BaSrMg3N (P-3m1) was studied in ML-DFT (r2SCAN), where its compression modulus equals 28.8 GPa.
BaLa9Ge2S6 (I212121) was studied in ML-DFT (r2SCAN), where its compression modulus equals 65 GPa.